Predictions of a model fitted to DFT for materials that may not exist (not simulated directly).

We ran ML-r²SCAN+rVV10 on P-3m1 ZrTe2(0001) on P63/mmc GaSe(0001) (remark: this method failed a lab check) and found that its separation work is 0.25 J/m².
When LiCl (100) [Fm-3m] on Ga2O3 (100) [C2/m] is calculated with ML-r²SCAN+rVV10 (remark: this method failed a lab check), the separation work is 0.44 J/m².
When Co2MnSi (110) [Fm-3m] on CaSnO3 (100) [Pnma], coincidence cell 2 is calculated with ML-r²SCAN+rVV10 (remark: this method failed a lab check), the separation work is 1.93 J/m².
When Na (111) [Im-3m] on YScO3 (110) [Pnma] is calculated with ML-r²SCAN+rVV10 (remark: this method failed a lab check), the separation work is 0.83 J/m².
We ran ML-r²SCAN+rVV10 on NdMg2 (110) [Fd-3m] on W2B (001) [I4/mcm] (remark: this method failed a lab check) and found that its separation work is 3.17 J/m².
When I4/mcm Ta2Si(211) on P4/mbm Ta3B2(110) is calculated with ML-r²SCAN+rVV10 (remark: this method failed a lab check), the separation work is 5.34 J/m².
We ran ML-r²SCAN+rVV10 on Ca3WO6 (001) [P21/c] on ThGe (100) [Fm-3m] (remark: this method failed a lab check) and found that its separation work is 1.57 J/m².
We ran ML-r²SCAN+rVV10 on CaSb2O6 (11-20) [P-31m] on SiO2 (10-11) [P3221], coincidence cell 2 (remark: this method failed a lab check) and found that its separation work is 2.63 J/m².
When NbN (100) [Fm-3m] on V2GaC (0001) [P63/mmc] is calculated with ML-r²SCAN+rVV10 (remark: this method failed a lab check), the separation work is 3.66 J/m².
We ran ML-r²SCAN+rVV10 on Ti3SiC2 (0001) [P63/mmc] on RbLaO2 (0001) [R-3m] (remark: this method failed a lab check) and found that its separation work is 0.36 J/m².
When TiN (100) [Fm-3m] on TiAl (101) [P4/mmm] is calculated with ML-r²SCAN+rVV10 (remark: this method failed a lab check), the separation work is 2.17 J/m².
We ran ML-r²SCAN+rVV10 on PbS (100) [Fm-3m] on La4O4Se3 (100) [Amm2] (remark: this method failed a lab check) and found that its separation work is 0.60 J/m².
We ran ML-r²SCAN+rVV10 on Fm-3m Cs2TeCl6(111) on Pbca PdSe2(001) (remark: this method failed a lab check) and found that its separation work is 0.27 J/m².
We ran ML-r²SCAN+rVV10 on Ca2SiO4 (100) [Pnma] on SeO2 (100) [P42/mbc] (remark: this method failed a lab check) and found that its separation work is 0.44 J/m².
When CuAlS2 (110) [I-42d] on Ga2Te5 (100) [I4/m] is calculated with ML-r²SCAN+rVV10 (remark: this method failed a lab check), the separation work is 0.24 J/m².
When ZnCr2O4 (111) [Fd-3m] on MoS2 (0001) [P63/mmc] is calculated with ML-r²SCAN+rVV10 (remark: this method failed a lab check), the separation work is 0.44 J/m².